ML estimates (not simulated directly).

We ran an ML model of a dielectric-dependent hybrid + spin-orbit coupling on the PbTi0.75Hf0.25O3/KNb0.75Ta0.25O3 heterojunction (substrate: BiAl0.75Ga0.25O3(001)) (remark: this method failed a lab check) and found that its VBM of PbHf0.25Ti0.75O3 relative to KTa0.25Nb0.75O3 is 1.32 eV.